# Estimates from a network trained on simulations for materials that may not exist

When the In0.6875Al0.25Ga0.0625As/AlP1−xSbx (x = 0.5625) interface on InAs(001) is calculated with ML-HSE06 with spin–orbit coupling (remark: this method failed a lab check), the VBO (first layer relative to the second layer) is -0.1 eV.
When an isolated Al solute atom in α-W is calculated with ML-r2SCAN meta-GGA, the enthalpy of dissolution of the solute from its elemental form is 0.0 eV.
We ran ML-HSE06 hybrid DFT on a Sb-on-Ag substitution (Sb_Ag) in orthorhombic K2AgP in Cmcm (remark: further charges may be stable) and found that its acceptor ionization energy (0/-) is 1.8 eV.
We ran ML-r2SCAN meta-GGA on tetragonal HoRh2Sn2C in I4/mmm and found that its Drude plasma frequency is 3.9 eV.